Estimates for ideal, clean interfaces

[ML-predicted r²SCAN+rVV10] Fm-3m Rh(111) on Fd-3m Si(100) (remark: this method failed a lab check: work of separation): work of separation = 3.99 J/m²
[ML-predicted r²SCAN+rVV10] P-3m1 Ag2F(01-11) on Immm LiC(101) (remark: this method failed a lab check: work of separation): work of separation = 0.83 J/m²
[ML-predicted r²SCAN+rVV10] ZnGa2S4(100) (I-4) grown on Ca4Bi2O(001) (I4/mmm): work of separation = 0.44 J/m²
[ML-predicted r²SCAN+rVV10] Fd-3m YPt2(111) on P-31m Ta2N(0001): work of separation = 5.33 J/m²
[ML-predicted r²SCAN+rVV10] Fm-3m Ag(110) on I-42d CuGaSe2(110) (remark: this method failed a lab check: work of separation): work of separation = 1 J/m²
[ML-predicted r²SCAN+rVV10] Sn(110) (I4_1/amd) grown on LaSn3(111) (Pm-3m): work of separation = 1.19 J/m²
[ML-predicted r²SCAN+rVV10] Ta(110)/VN(110) interface (remark: this method has passed no lab check, and failed one on pairs that react): work of separation = 4.71 J/m²
[ML-predicted r²SCAN+rVV10] TaON(100) (P2_1/c) grown on Y2Ti2O7(100) (Fd-3m): work of separation = 1.88 J/m²